Task: estimate the ML-PBEsol result for Zr3Al6Zn2Ir (C2/m).
Answer: electrical resistivity at 300 K 29 μΩ cm